Task: estimate the ML-DFT (r2SCAN) result for AgF₃Ge in No. 36.
Answer: electronic permittivity 3.00

Q: What does ML-r²SCAN and r²SCAN+rVV10 give for AgF₆Se₃V in No. 12?
A: The static dielectric constant is 9.9.

Task: estimate the ML-r²SCAN with HSE06's shift result for glassy Ge₀.₁₉Sb₀.₁₈Se₀.₆₃ (remark: a learned potential made the glass; this method failed a lab check).
Answer: predicted Tauc gap 1.64 eV

Q: What does ML-r²SCAN+rVV10 give for CuPd(110) bonded to dinickel silicide (100) (Co2Si type) (remark: this method failed a lab check)?
A: The work of separation is 3.48 J/m².

Task: estimate the ML-DFT (r2SCAN) result for the (110) surface of La2OsN in P4/mbm.
Answer: surface energy 0.83 J/m2

Task: estimate the ML-hybrid DFT (HSE06) result for N_O in O₁₅Pd₅Sr₆ in No. 5 (remark: further charges may be stable).
Answer: transition level above valence band (0/-1) 1.19 eV

Task: estimate the ML-DFT (r2SCAN) result for a-Ta-Si-La-Ti-O (cation ratio Ta:Si:La:Ti = 51:28:14:7) (remark: a learned potential made the glass).
Answer: static dielectric constant 14.1

Q: What does ML-r²SCAN+rVV10 with HSE06 band edges give for the rubidium bromide (100)/lanthanum tantalate (100) interface, lattice match 2?
A: The valence offset (film less substrate) is 0.14 eV.

Q: What does ML-r²SCAN+rVV10 give for Na3Li3HgBr8 in R-3m?
A: The hole mass is 1.97 m_e.

Q: What does ML-r²SCAN and r²SCAN+rVV10 give for Rb2SiP2 in Ibam?
A: The static dielectric constant is 9.0.

Q: What does ML-r²SCAN+rVV10 with HSE06 band edges give for monolayer α-In₂Se₃ (tetrahedral indium down) in contact with zirconium carbide (100) (remark: this method failed a lab check)?
A: The electron barrier is 0.19 eV.

Task: estimate the ML-DFT (r2SCAN) result for amorphous SiO2/HfO2 with an oxide layer of 75% Ti and 25% Rb (remark: a learned potential made the glass; this method failed a lab check; the HfO2 is largely crystalline).
Answer: threshold shift -0.692 V

Q: What does ML-DFT (r2SCAN) give for Cr₅SbSe₂ in No. 140?
A: The shear modulus is 32.2 GPa.

Task: estimate the ML-HSE06 with spin–orbit coupling result for the indium arsenide/cadmium selenide heterojunction (substrate: InP(110)) (remark: this method failed a lab check).
Answer: hole barrier from the first layer into the second 0.87 eV

Q: What does ML-DFT (r2SCAN) give for crystalline PtTa on amorphous HfO2 (remark: a learned potential made the glass)?
A: The unrelaxed work of separation is 3.58 J/m².

Q: What does ML-r²SCAN+rVV10 give for tantalum carbide (100) with a molybdenum phosphide (101̄1) overlayer (remark: this method failed a lab check)?
A: The work of separation is 3.00 J/m².

Q: What does ML-DFT (r2SCAN) give for Al₄In₃Ir₂LaNi₂ in No. 189?
A: The predicted band gap is 0.00 eV.

Task: estimate the ML-DFT (r2SCAN) result for Heusler InPd₂Zr.
Answer: bulk modulus 152 GPa

Q: What does ML-r²SCAN+rVV10 give for copper(001) bonded to Sn-terminated zirconium tin carbide (0001) (211 MAX type) (remark: this method failed a lab check)?
A: The work of separation is 2.71 J/m².

Q: What does ML-hybrid DFT (HSE06) give for F₆KNaTi in No. 129?
A: The predicted band gap is 7.03 eV.

Q: What does ML-r²SCAN with HSE06 band edges give for Pm_Li in I₃Li₆N in No. 73 (remark: further charges may be stable; 4f levels left out)?
A: The transition level above valence band (+1/0) is 3.01 eV.

Task: estimate the ML-DFT (r2SCAN) result for Li2ZnTiO4 in Pmn21.
Answer: formation energy -2.54 eV/atom

Task: estimate the ML-DFT (r2SCAN) result for Y7Zr2AlSe20 in C2 (temperature: 300).
Answer: mean lattice thermal conductivity with one isotope of each element at 300 K by the Boltzmann equation in r2SCAN 1.07 W/(m K)

Q: What does ML-DD-RSH-CAM give for Li_Ca in Ca₂O₄Ti in No. 62 (remark: further charges may be stable)?
A: The transition level above valence band (0/-1) is 2.43 eV.